Learned estimates of DFT results for possibly hypothetical materials (not first-principles results):

ML-HSE06 on a learned potential's paths run on Ca4TiAs4 (P-43n), calcium vacancy diffusion, ion charge: 3, path: the easiest finished: migration energy = 0.8 eV
ML-DFT (r2SCAN) run on Y2RuCu (Fm-3m) finished: formation energy = -0.3 eV/atom
ML-DD-RSH-CAM run on Cs3RbCr2O8 (P-3m1), Br(O) defect (remark: further charges may be stable) finished: charge-state transition level (0/+) referenced to the VBM = 3.2 eV
ML-DFT (r2SCAN) run on (001) CaCuAl surface (Pnma) finished: work function = 2.7 eV
ML-DFT (r2SCAN) run on Ni2CrSbO6 (P63/mmc) finished: estimated electronic band gap = 1.7 eV
ML-r2SCAN+rVV10 run on N14H12F2MnO6 (P21/c) finished: estimated electronic band gap = 2.1 eV
ML-r2SCAN+rVV10 with HSE06 band edges run on rhombohedral Al2O3 (01-12)/AgYTe2 (001) heterojunction finished: hole barrier from Al2O3 into AgYTe2 = -3.8 eV
ML-DFT (r2SCAN) run on a-SiO2/a-HfO2 heterostructure with a ternary oxide interlayer of 75 cation% Yb and 25 cation% Sr (remark: a learned potential made the glass; this method failed a lab check; the HfO2 is largely crystalline) finished: change in threshold voltage = -0.53 V